Output of a DFT surrogate for known or invented materials (not calculations):

According to ML-r2SCAN+U, BiMoO4 (I41/a) has an in-plane (ab) hole effective mass of 2.24 m_e.
According to ML-r2SCAN, Ca3GaN3 (R3m) has an in-plane (ab) hole effective mass of 2.63 m_e.
At the ML-r2SCAN level, Zn3V2O8 (zinc orthovanadate) (R-3m) shows an in-plane (ab) hole effective mass of 1.65 m_e.
At the ML-r2SCAN level, LiBiZn2O6 (R3) shows an in-plane (ab) hole effective mass of 3.7 m_e.
According to ML-r2SCAN, Sr5O(SbO4)3 (P63/m) has an in-plane (ab) hole effective mass of 21.4 m_e.
At the ML-r2SCAN level, Mg2Zn8PdSe12 (P3) shows an in-plane (ab) hole effective mass of 1.25 m_e.
According to ML-r2SCAN, Zn2InAlO5 (P63/mmc) has an in-plane (ab) hole effective mass of 1.95 m_e.
According to ML-r2SCAN, AgRhF4 (I4/mcm) has an in-plane (ab) hole effective mass of 7.8 m_e.
According to ML-r2SCAN, K3IrTa2O8 (P-3m1) has an in-plane (ab) hole effective mass of 4.8 m_e.
According to ML-r2SCAN, CuScNpO6 (P-31c) has an in-plane (ab) hole effective mass of 5.5 m_e.
According to ML-r2SCAN, Cs3Rb3Gd2Sc4O12 (P4mm) has an in-plane (ab) hole effective mass of 2.00 m_e.
According to ML-r2SCAN+U, MgTiO2 (P63/mmc) has an in-plane (ab) hole effective mass of 0.75 m_e.
According to ML-r2SCAN, Ba3S2O7 (I4/mmm) has an in-plane (ab) hole effective mass of 1.49 m_e.
According to ML-r2SCAN+rVV10, RbGaAl2Br8 (R-3) has an in-plane (ab) hole effective mass of 3.6 m_e.
According to ML-r2SCAN, La6NpO12 (R-3) has an in-plane (ab) hole effective mass of 17.8 m_e.
According to ML-r2SCAN+rVV10, LaYSe3 (R3m) has an in-plane (ab) hole effective mass of 0.91 m_e.
According to ML-r2SCAN, PbHgF6 (R-3) has an in-plane (ab) hole effective mass of 2.39 m_e.
According to ML-r2SCAN+rVV10, ZnTeS2 (P-421m) has an in-plane (ab) hole effective mass of 0.85 m_e.
At the ML-r2SCAN+U level, InCrW2O8 (P-3m1) shows an in-plane (ab) hole effective mass of 5.4 m_e.
According to ML-r2SCAN+rVV10, Cs4CdP2 (R-3m) has an in-plane (ab) hole effective mass of 1.30 m_e.
At the ML-r2SCAN level, Sr2AgO2Br (R-3m) shows an in-plane (ab) hole effective mass of 9.5 m_e.
According to ML-r2SCAN, Ba4Sn3O10 (I4/mmm) has an in-plane (ab) hole effective mass of 2.76 m_e.
According to ML-r2SCAN, LaRhO3 (lanthanum rhodate) (R3c) has an in-plane (ab) hole effective mass of 2.23 m_e.
At the ML-r2SCAN level, AgSnPO4 (I-4) shows an in-plane (ab) hole effective mass of 1.90 m_e.
At the ML-r2SCAN+U level, Ag2RhCrO4 (P-3m1) shows an in-plane (ab) hole effective mass of 2.91 m_e.
At the ML-r2SCAN level, Ca2ZnGe2O7 (P-421m) shows an in-plane (ab) hole effective mass of 6.1 m_e.
According to ML-r2SCAN, Fr6KNaS4O16 (P-3m1) has an in-plane (ab) hole effective mass of 17.1 m_e.
According to ML-r2SCAN, Ta3AsN6O24 (P-4m2) has an in-plane (ab) hole effective mass of 11.2 m_e.
At the ML-r2SCAN+rVV10 level, Fe(NpO3)3 (R-3) shows an in-plane (ab) hole effective mass of 9.3 m_e.
At the ML-r2SCAN level, Sc6Ga2GeS14 (P3) shows an in-plane (ab) hole effective mass of 2.01 m_e.
At the ML-r2SCAN level, ZnScNpO6 (P-31c) shows an in-plane (ab) hole effective mass of 3.6 m_e.
According to ML-r2SCAN+rVV10, Fr2SnSi2Se6 (P-3m1) has an in-plane (ab) hole effective mass of 1.35 m_e.